Rough figures, taken from calculations and perturbed at random.

Approximate r²SCAN+rVV10 with HSE06 band edges conduction-band edge of BiOBr above that of MoTe$_{2}$ for BiOBr on MoTe2: about -1.17 eV.
System: indium occupying Ge or Si lattice sites at the interface of Si$_{0.5}$Ge$_{0.5}$ on (111)-oriented silicon (2D concentration of 1.95×10¹⁴ atoms per cm²) (remark: the alloy is an ordered stand-in); functional: approximate r²SCAN; substitutional impurity energy on the silicon site in the bulk region of Si$_{0.5}$Ge$_{0.5}$, referenced to the principal interface site: -0.03 eV.
The (+1/+2) defect level below the bottom of the conduction band for boron-site magnesium paired with a vacancy on the nitrogen sublattice (Mg$_{\mathrm{B}}$–V$_{\mathrm{N}}$) in c-BN, according to approximate HSE06, is about 5.1 eV.
Within approximate HSE06, the metastable (+1/+2) defect level below the bottom of the conduction band for a vacancy of In next to a vacancy of O in InGaZnO4 (P2/m, an ordered alloy) (remark: the host may rearrange around v_In–v_O(+2); a lower state of v_In–v_O(+2) may be missing) comes to about 2.0 eV.
